Estimated by a model fitted to DFT

Crystal; Functional; Interface separation energy [J m⁻²]
NbC (100) (Fm-3m)/LaTe (100) (Fm-3m) stack; estimated r2SCAN+rVV10; 1.4
P63/mmc V2AlC(0001) on Fd-3m Ti2C(111); estimated r2SCAN+rVV10; 5.3